A fitted model's guesses for real and hypothetical materials

Task: estimate the ML-r2SCAN result for a dilute Cr impurity in hexagonal close-packed Mo.
Answer: heat of solution with respect to the pure elemental solute 0.4 eV

Task: estimate the ML-r2SCAN result for a dilute Ir solute in W (space group Im-3m).
Answer: heat of solution with respect to the pure elemental solute 0.7 eV

Q: What does ML-r2SCAN give for a dilute Al impurity in bcc Ta?
A: The heat of solution with respect to the pure elemental solute is -0.4 eV.

Q: What does ML-r2SCAN give for a dilute Pt impurity in fcc Sn?
A: The heat of solution with respect to the pure elemental solute is -0.5 eV.

Q: What does ML-r2SCAN give for a dilute Cu impurity in Zr (space group P6/mmm, No. 191)?
A: The heat of solution with respect to the pure elemental solute is 0.6 eV.

Task: estimate the ML-r2SCAN result for a dilute Sn impurity in Au.
Answer: heat of solution with respect to the pure elemental solute 0.1 eV